# Approximate values from a learned model

ML-r2SCAN+rVV10 with HSE06 band edges predicts that a SrTl(110)/SrNb$_2$O$_6$(010) stack (remark: this method failed a lab check) has an electron barrier of 0.2 eV.

ML-r²SCAN predicts that Mo1 Ta5 [C2/m] has a shear modulus of 70 GPa.

ML-r²SCAN predicts that a neutral phosphorus monovacancy (VP) in Hf5 P3 Se1 [P6$_3$/mcm] (P-rich conditions) has a defect formation energy of 3.1 eV.

ML-r2SCAN+rVV10 gives 1L-PtSe$_2$ contacted by PdTe$_2$ a unrelaxed work of separation of 0.3 J/m².

ML-HSE06 gives C$_{22}$H$_{18}$CuCr$_2$O$_{18}$Yb$_2$ [P-1] a predicted band gap of 3.5 eV.

ML-r²SCAN predicts that a neutral zinc monovacancy (VZn) in zinc metasilicate [P-1] (Zn-rich conditions) has a defect formation energy of 7.0 eV.

ML-r2SCAN+rVV10 gives monolayer WSi2N4 on Sc(0001) a unrelaxed work of separation of 0.8 J/m².

ML-r2SCAN+rVV10 gives Nb2 S5 Sb6 Se12 Sn3 (110) [P2$_1$3] (from the bulk band edges) an ionization potential of 5.4 eV.

ML-r²SCAN gives Al$_8$Ni$_{26}$W$_{66}$ glass (remark: a learned potential made the glass) a density of 15.8 g/cm³.

ML-HSE06 gives As1 Fe1 In2 S2 [Cc] an energy of formation of -0.5 eV per atom.

ML-r2SCAN+rVV10 gives AgFe2AlTe4 [I-42m] a shear modulus of 15 GPa.

an ML model of the study of a defect (r2SCAN+rVV10, against HSE06's band edges) gives interstitial B in Cu2CdGeTe3Se [Cm] (remark: further charges may be stable) a defect's formation energy in mid-gap, under the growth that favours it of 3.3 eV.

ML-r²SCAN predicts that RbPb2IO6 [P21/c] (at 300 K) has an isotopically pure lattice thermal conductivity of 0.8 W/(m K).

ML-r²SCAN predicts that AlSi3N5 [P21] has a predicted band gap of 4.5 eV.

ML-r2SCAN with HSE06's shift gives K$_{0.8}$La$_{0.2}$O$_x$N$_y$ glass (N/(N+O) = 0.3) (remark: a learned potential made the glass; this method failed a lab check) a predicted Tauc gap of 2.3 eV.

ML-r2SCAN+rVV10 predicts that a neutral antimony monovacancy (VSb) in Sb2 Sn3 [C2/m] (Sb-rich conditions) has a defect formation energy of 1.3 eV.

ML-r2SCAN+rVV10 predicts that Ge1 H2 K2 Mn1 Te1 (11-1) [P1] has an ionization potential of 3.6 eV.

ML-HSE06 predicts that Ba3 Ge4 Zn2 [C2/m] has a predicted band gap of 0.0 eV.

ML-HSEsol predicts that ordered Sr$_{0.75}$Ca$_{0.25}$HfO$_3$ [R3m] (remark: without LO-TO splitting) has a top optical phonon of 850 cm⁻¹.

ML-r2SCAN+rVV10 with HSE06 band edges predicts that LaSF(001) on a Si$_3$Ge(112) [diamond structure (110)] substrate has a valence offset (film less substrate) of -2.4 eV.

ML-RPBE gives Ca6 O1 Pt2 (100) [P2$_1$/c] an adsorption energy of Cl by RPBE of -2.8 eV.

ML-GGA-PBEsol predicts that ScTcN2 [Pnma] has a predicted band gap of 0.0 eV.

ML-r2SCAN+rVV10 with HSE06 band edges predicts that SrTe(100) on a ScVO$_4$(101) substrate has a valence offset (film less substrate) of 3.5 eV.

ML-r2SCAN with HSE06 band edges gives the ErAs/SiGe(001) metal-semiconductor junction (remark: this method failed a lab check; 4f levels left out) an electron barrier of 0.5 eV.

ML-r2SCAN+rVV10 predicts that 1L-WSe$_2$ contacted by RhTe$_2$ has a unrelaxed work of separation of 0.3 J/m².

ML-r2SCAN+rVV10 with HSE06 band edges predicts that 1L-Bi$_2$Te$_3$ contacted by Mg(10-10) (remark: this method failed a lab check) has an electron barrier of -0.9 eV.

ML-r2SCAN+rVV10 predicts that Fm-3m TiN(100) on Amm2 KNbO3(100) (remark: this method failed a lab check) has a work of separation of 0.6 J/m².

ML-r²SCAN predicts that the (120) surface of Y2AlN3 [P1] (from the bulk band edges) has an ionization potential of 3.6 eV.

ML-HSE06 + SOC predicts that the junction between Al$_{0.6875}$Ga$_{0.3125}$N and In$_{0.0625}$Al$_{0.9375}$N, pseudomorphic on ZnO(0001) (remark: this method failed a lab check) has a hole barrier from the first layer into the second of 0.2 eV.

ML-r²SCAN gives Al3 Nb1 Pt4 [P4/mmm] a predicted band gap of 0.0 eV.

ML-r2SCAN+rVV10 with HSE06 band edges predicts that Pb(001) on Hf-ended SrHfO3(101) (orthorhombic perovskite structure) has an electron barrier of 2.6 eV.

ML-r2SCAN+rVV10 gives amorphous Sb5Ge5S37Si53 (remark: a learned potential made the glass) a formation energy of -0.2 eV/atom.